Calculated results with some random noise added

cubic GaSb in F-43m, calcium hopping between interstitial positions, zinc-blende, +2 charge state by approximate DFT (r2SCAN) -> 3D migration barrier 1.45 eV
cubic Si in Fd-3m, cobalt hopping between interstitial positions, diamond-cubic, +1 charge state, unpaired electrons: 2 by approximate DFT (r2SCAN) -> 3D migration barrier 0.68 eV
cubic TiN in Fm-3m, vacancy-assisted diffusion of substitutional silver on titanium sites, rock-salt by approximate DFT (r2SCAN) -> 3D migration barrier 3.4 eV
hexagonal GaN in P63mc, tungsten hopping between interstitial positions, wurtzite, +2 charge state, unpaired electrons: 2 by approximate DFT (r2SCAN) -> migration energy in the (0 0 1) plane 0.94 eV
SiC in F-43m, Al migration by the interstitial mechanism, 3C, charge +3 by approximate DFT (r2SCAN) -> 3D migration barrier 3.18 eV
trigonal SiO2 in P3221, zinc hopping between interstitial positions, α-quartz, neutral by approximate DFT (r2SCAN) -> migration energy barrier along the [0 0 1] direction 0.04 eV
rhombohedral LaAlO3 in R-3c, indium hopping between interstitial positions, rhombohedral, +3 charge state by approximate hybrid DFT (HSE06) (remark: The lowest form distorts the whole of the smaller supercell, so paths through it had only the larger one's lighter search) -> 3D migration barrier 0.86 eV
hexagonal WSe2 in P63/mmc, vacancy-assisted diffusion of substitutional nitrogen on selenium sites, bulk 2H, +1 charge state by approximate hybrid DFT (HSE06) -> migration energy in the (0 0 1) plane 3.55 eV
LiTaO3 in R3c, As migration by the interstitial mechanism, rhombohedral, charge +3 by approximate hybrid DFT (HSE06) -> 3D migration barrier 2.93 eV
orthorhombic TiSi2 in Fddd, vacancy-assisted diffusion of substitutional palladium on titanium sites, C54 by approximate DFT (r2SCAN) -> 3D migration barrier 4.1 eV
BN in P63/mmc, S migration by the interstitial mechanism, hexagonal, charge 0 by approximate DFT (r2SCAN) -> migration energy in the (0 0 1) plane 0.3 eV
cubic Y2O3 in Ia-3, indium hopping between interstitial positions, bixbyite, +3 charge state by approximate hybrid DFT (HSE06) -> 3D migration barrier 2.04 eV
tetragonal TiO2 in I41/amd, vacancy-assisted diffusion of substitutional yttrium on titanium sites, anatase, -5 charge state by approximate DFT (r2SCAN) (remark: The guest and the vacancy have formal charges of one sign, so they may repel, and be kept together only by the definition) -> migration energy barrier along the [0 1 0] direction 1.74 eV
monoclinic InGaZnO4 in P2/m, gold hopping between interstitial positions, ordered crystalline, +1 charge state by approximate DFT (r2SCAN) (remark: r2SCAN's barrier changed by +0.31 eV from the smaller supercell to the larger, so it may not be converged in the cell's size) -> migration energy barrier along the [0 1 0] direction 1.28 eV
monoclinic HfO2 in P21/c, vacancy-assisted diffusion of substitutional silicon on hafnium sites, monoclinic, -4 charge state by approximate DFT (r2SCAN) -> migration energy barrier along the [1 -1 -1] direction 5.11 eV
hexagonal BeO in P63mc, vacancy-assisted diffusion of substitutional sulfur on oxygen sites, wurtzite, neutral by approximate hybrid DFT (HSE06) (remark: At the highest saddle the closed shell isn't the lowest electronic state) -> migration energy in the (0 0 1) plane 4.92 eV
Al2O3 in C2/m, H migration by the interstitial mechanism, θ-phase, charge -1 by approximate hybrid DFT (HSE06) -> migration energy barrier along the [0 1 0] direction 1.35 eV
orthorhombic Si2N2O in Cmc21, tungsten hopping between interstitial positions, orthorhombic, +2 charge state, unpaired electrons: 2 by approximate DFT (r2SCAN) (remark: If the spin changes on the way, to 4 unpaired electrons, the barrier in r2SCAN could be as low as 0.76 eV; If the spin changes on the way, to 4 unpaired electrons, the barrier in HSE06 could be as low as 0.77 eV) -> migration energy barrier along the [0 0 1] direction 1.09 eV
cubic C in Fd-3m, cobalt hopping between interstitial positions, diamond-cubic, +1 charge state, unpaired electrons: 2 by approximate hybrid DFT (HSE06) -> 3D migration barrier 1.11 eV
tetragonal HfSiO4 in I41/amd, zinc hopping between interstitial positions, zircon-type, neutral by approximate DFT (r2SCAN) -> migration energy barrier along the [0 0 1] direction 0.6 eV
tetragonal SrTiO3 in I4/mcm, tungsten hopping between interstitial positions, tetragonal, +6 charge state by approximate DFT (r2SCAN) (remark: In r2SCAN a form with the displaced host atom further from the guest, or the host further rearranged, lies up to 0.1 eV below the lowest compact form) -> 3D migration barrier 3.83 eV
hexagonal Co in P63/mmc, vacancy-assisted diffusion of substitutional ruthenium on cobalt sites, hcp by approximate DFT (r2SCAN) -> 3D migration barrier 1.35 eV
monoclinic ordered Hf0.5Zr0.5O2 in Pc, tungsten hopping between interstitial positions, ordered ferroelectric, +6 charge state by approximate hybrid DFT (HSE06) (remark: r2SCAN's barrier changed by -1.08 eV from the smaller supercell to the larger, so it may not be converged in the cell's size; In r2SCAN a form with the displaced host atom further from the guest, or the host further rearranged, lies up to 0.8 eV below the lowest compact form; The r2SCAN search in 96 sites also met a path whose top is at only about 2.0 eV) -> migration energy barrier along the [0 0 1] direction 2.86 eV
cubic Cu2O in Pn-3m, nitrogen hopping between interstitial positions, cuprite, +1 charge state, unpaired electrons: 2 by approximate DFT (r2SCAN) -> 3D migration barrier 1.05 eV